Estimated by a model fitted to DFT

We ran estimated HSE06 on substitutional tin on the germanium site neighboring a fluorine interstitial defect in rutile GeO2 (remark: shallow levels aren't counted) and found that its transition level above valence band (0/-1) is 1.03 eV.
We ran ML-predicted HSE06 on Sn on In's site next to interstitial N in bixbyite In2O3 in Ia-3 and found that its binding energy (positive if they attract) (Sn_In(+1) + N_i(0) → Sn_In–N_i(+1)) is 0.1 eV.